{"compound": "AlW2MoO8", "space_group": "P2/c, no. 13", "system": "(10-1) facet, from the bulk band edges", "method": "ML-HSE06", "ionization potential (IP) [eV]": 5.8}
{"compound": "ordered Mg0.25Hg0.75S", "space_group": "P-43m, no. 215", "system": "cobalt-for-magnesium substitution, in the growth regime where the defect forms most readily", "method": "ML-r2SCAN with HSE06 band edges", "remark": "further charges may be stable", "E_form (EF at midgap) [eV]": 0.0}
{"compound": "InP0.25Sb0.75/MgSe on InP(110)", "method": "ML-HSE06 with spin–orbit coupling", "remark": "this method failed a lab check", "conduction band offset (MgSe relative to InP0.25Sb0.75) [eV]": 0.8}
{"compound": "Cs2KAgF6", "space_group": "Pbcn", "system": "(110) surface", "method": "ML-r2SCAN+rVV10", "ionization potential (IP) [eV]": 6.0}
{"compound": "amorphous 96La2O3-4Nb2O5 (mol%)", "method": "ML-r2SCAN", "remark": "a learned potential made the glass", "εs": 27}
{"compound": "Ca3Mg3As4", "space_group": "Pnma, no. 62", "system": "at a temperature of 300 K", "method": "ML-r2SCAN+rVV10", "phonon thermal conductivity of the isotopically pure crystal [W/(m·K)]": 2.7}
{"compound": "GaCoGeNbO6", "space_group": "R-3, no. 148", "system": "(21-31) facet", "method": "ML-r2SCAN", "E_ads of NH3 (r2SCAN) [eV]": -1.3}
{"compound": "GeSnS3", "space_group": "Ama2, no. 40", "system": "nitrogen-for-germanium substitution, in the growth regime where the defect forms most readily", "method": "ML-r2SCAN+rVV10 with HSE06 band edges", "remark": "further charges may be stable", "E_form (EF at midgap) [eV]": 2.9}